Machine-learning estimates, not calculations

hexagonal La2O3 (P-3m1), C–Ca complex (C_{O}–Ca_{La}); estimated HSE06 (remark: shallow levels aren't counted); transition level above valence band (+5/+3) 2.67 eV
rhombohedral LaAlO3, Sn–Cl complex (Sn_{La}–Cl_{i}); estimated HSE06 (remark: shallow levels aren't counted); transition level above valence band (+1/0) 2.87 eV
HfZrO4 (Pc), In–Zr complex (In_{Zr}–Zr_{Hf}), atomically ordered alloy; estimated HSE06 (remark: shallow levels aren't counted); transition level above valence band (-2/-3) 5.5 eV
tetragonal SrTiO3 (I4/mcm), Ba on Sr's site next to Fe on Ti's site; ML-HSE06 (remark: shallow levels aren't counted); transition level above valence band (+2/+1) 0.38 eV
Si2N2O (Cmc2_1), C–Sc complex (C_{Si}–Sc_{Si}); ML-predicted HSE06 (remark: shallow levels aren't counted); transition level above valence band (0/-1) 1.5 eV
C (Fd-3m), B on C's site next to Si on C's site; surrogate HSE06 (remark: shallow levels aren't counted); transition level above valence band (+1/0) 0.29 eV
zincblende SiGe, Ba–vacancy complex (Ba_{Si}–V_{Si}), atomically ordered alloy; estimated HSE06 (remark: shallow levels aren't counted); transition level above valence band (0/-1) 0.55 eV
Ge, Ag–F complex (Ag_{Ge}–F_{i}); ML-HSE06 (remark: shallow levels aren't counted); transition level above valence band (-1/-2) 0.47 eV
corundum (Al2O3), Be–C complex (Be_{Al}–C_{O}); surrogate HSE06 (remark: shallow levels aren't counted); transition level above valence band (+2/+1) 3.08 eV
HfO2 (Pca2_1), La–Fe complex (La_{Hf}–Fe_{i}); ML-estimated HSE06 (remark: shallow levels aren't counted); transition level above valence band (0/-1) 3.8 eV
zinc-blende GaSb (F-43m), Al on Ga's site next to interstitial Sb; surrogate HSE06 (remark: shallow levels aren't counted); transition level above valence band (+1/0) 0.43 eV
monoclinic Ga2O3, Lu–N complex (Lu_{Ga}–N_{O}); ML-predicted HSE06 (remark: shallow levels aren't counted); transition level above valence band (+1/0) 1.74 eV
h-BN, vacancy–Li complex (V_{N}–Li_{i}); ML-predicted HSE06 (remark: shallow levels aren't counted); transition level above valence band (+2/+1) 1.59 eV
HfSiO4 (I4_1/amd), Sc–Se complex (Sc_{Si}–Se_{O}); ML-estimated HSE06 (remark: shallow levels aren't counted); transition level above valence band (+3/+1) 1.29 eV
CuAu-I ordered InGaAs2 (P-4m2), C–Nb complex (C_{As}–Nb_{In}), atomically ordered alloy; ML-HSE06 (remark: shallow levels aren't counted); transition level above valence band (+1/-1) 0.59 eV
low quartz (SiO2), Sn–Te complex (Sn_{Si}–Te_{O}); surrogate HSE06 (remark: shallow levels aren't counted); transition level above valence band (+4/+3) 0.21 eV
monoclinic ZrO2 (P21/c), N on O's site next to a vacancy of Zr; surrogate HSE06 (remark: shallow levels aren't counted); transition level above valence band (+3/+1) 1.99 eV
β-SiC, Al–Be complex (Al_{Si}–Be_{Si}); estimated HSE06 (remark: shallow levels aren't counted); transition level above valence band (0/-1) 0.34 eV
c-In2O3, Ca–Ni complex (Ca_{In}–Ni_{i}); estimated HSE06 (remark: shallow levels aren't counted); transition level above valence band (+1/0) 2.56 eV
ZnSe, W–O complex (W_{Zn}–O_{i}); surrogate HSE06 (remark: shallow levels aren't counted); transition level above valence band (0/-1) 2.36 eV
cubic BAs (F-43m), Fe–As complex (Fe_{B}–As_{i}); ML-predicted HSE06 (remark: shallow levels aren't counted); transition level above valence band (+1/0) 0.23 eV
α-quartz GeO2, S–Mn complex (S_{O}–Mn_{i}); ML-HSE06 (remark: shallow levels aren't counted); transition level above valence band (+4/+3) 0.37 eV
AlAs, Te–Zr complex (Te_{As}–Zr_{Al}); ML-estimated HSE06 (remark: shallow levels aren't counted); transition level above valence band (+1/0) 1.5 eV
GaN, Si–Be complex (Si_{Ga}–Be_{i}); ML-HSE06 (remark: shallow levels aren't counted); transition level above valence band (+3/+1) 2.81 eV
2H-MoS2 (P63/mmc), Nb on Mo's site next to Sc on Mo's site; estimated HSE06 (remark: shallow levels aren't counted); transition level above valence band (-2/-3) 1.02 eV
rutile TiO2 (P4_2/mnm), Mn–Nb complex (Mn_{Ti}–Nb_{Ti}); ML-HSE06 (remark: shallow levels aren't counted); transition level above valence band (+1/0) 1.67 eV
beta-Si3N4, Hf–vacancy complex (Hf_{Si}–V_{Si}); estimated HSE06 (remark: shallow levels aren't counted); transition level above valence band (-3/-4) 3.27 eV
AlN, As–Mn complex (As_{Al}–Mn_{Al}); ML-HSE06 (remark: shallow levels aren't counted); transition level above valence band (-1/-2) 5.33 eV
α-BeO, C–Zr complex (C_{O}–Zr_{Be}); surrogate HSE06 (remark: shallow levels aren't counted); transition level above valence band (0/-1) 7.69 eV
cubic Y2O3 (Ia-3), K–Ni complex (K_{Y}–Ni_{i}); estimated HSE06 (remark: shallow levels aren't counted); transition level above valence band (+1/0) 1.27 eV
rutile SnO2 (P42/mnm), As on Sn's site next to Nb on Sn's site; ML-predicted HSE06 (remark: shallow levels aren't counted); transition level above valence band (+2/0) 2.26 eV
α-SnO (P4/nmm), Mn–Ta complex (Mn_{Sn}–Ta_{Sn}); ML-estimated HSE06 (remark: shallow levels aren't counted); transition level above valence band (+1/0) 0.33 eV